Estimated by a model fitted to DFT

film of CaAg(001) on NdOCl(001) by ML-r2SCAN+rVV10 (remark: this method failed a lab check: work of separation) → work of interfacial separation 0.55 J/m²
film of Y2BiO2(101) on ScSe(100) by ML-r2SCAN+rVV10 → work of interfacial separation 0.67 J/m²
film of Pd2Si(10-10) on Zr2Ni(101) by ML-r2SCAN+rVV10 → work of interfacial separation 3.91 J/m²
film of Rh(111) on TmIn3(110) by ML-r2SCAN+rVV10 → work of interfacial separation 3.39 J/m²
Mo(110) on NaCl(001) (rock salt structure) by ML-r2SCAN+rVV10 (remark: this method failed a lab check: a work of adhesion's change between two substrates) → work of separation (WoS) 0.46 J/m²
P-62m Pd2Si(11-21) on R-3m Sr3V2O8(0001) by ML-r2SCAN+rVV10 (remark: this method failed a lab check: work of separation) → work of interfacial separation 0.79 J/m²
film of Ti5Si4(001) on VB(010) by ML-r2SCAN+rVV10 → work of interfacial separation 4.82 J/m²
film of InAs(110) on RuSb2(010) by ML-r2SCAN+rVV10 → work of interfacial separation 1.21 J/m²
film of TaGe2(0001) on Ta2Se(001) by ML-r2SCAN+rVV10 → work of interfacial separation 0.89 J/m²
film of LiPd(10-10) on MnTe(10-10) by ML-r2SCAN+rVV10 (remark: this method failed a lab check: work of separation) → work of interfacial separation 1.68 J/m²
film of PtSi(101) on Mg2Sn(111) by ML-r2SCAN+rVV10 (remark: this method failed a lab check: work of separation) → work of interfacial separation 1.74 J/m²
film of VP(10-10) on Pt(111) by ML-r2SCAN+rVV10 → work of interfacial separation 3.71 J/m²
film of Ti3O(10-10) on RuAl2(001) by ML-r2SCAN+rVV10 (remark: this method failed a lab check: work of separation) → work of interfacial separation 3.05 J/m²
R-3m Sr2NI(0001) on F-43m GaAs(111)A by ML-r2SCAN+rVV10 → work of interfacial separation 0.54 J/m²
I-42d CaGeN2(001) on Fd-3m C(100) by ML-r2SCAN+rVV10 → work of interfacial separation 4.25 J/m²
film of CuAu3(111) on Cu(110) by ML-r2SCAN+rVV10 → work of interfacial separation 3 J/m²
R-3c Ti2O3(11-20) on Immm V3B4(001) by ML-r2SCAN+rVV10 → work of interfacial separation 3.62 J/m²
film of TiS3(001) on AlF3(01-12) by ML-r2SCAN+rVV10 → work of interfacial separation 0.19 J/m²
P4/nmm LaCuOS(102) on I-42d CuInSe2(110) by ML-r2SCAN+rVV10 → work of interfacial separation 0.82 J/m²
film of NbP(001) on WO3(001) by ML-r2SCAN+rVV10 (remark: this method failed a lab check: work of separation) → work of interfacial separation 1.9 J/m²
Fm-3m TiN(100) on F-43m GaP(100) by ML-r2SCAN+rVV10 (remark: this method failed a lab check: work of separation) → work of interfacial separation 0.94 J/m²
Pm-3m AuZn(110) on Pm-3m NiAl(110) by ML-r2SCAN+rVV10 → work of interfacial separation 2.71 J/m²
P-6m2 TaN(10-10) on Im-3m K(100) by ML-r2SCAN+rVV10 → work of interfacial separation 1.08 J/m²
film of LiZn(100) on SrF2(111) by ML-r2SCAN+rVV10 (remark: this method failed a lab check: work of separation) → work of interfacial separation 0.49 J/m²